These calculated values have been blurred a little, so none is exact

Pt interstitial with charge +2 in SrTiO3 (I4/mcm) (tetragonal) was studied in approximate r2SCAN, where its rate-limiting migration barrier (in all three dimensions) equals 3.71 eV.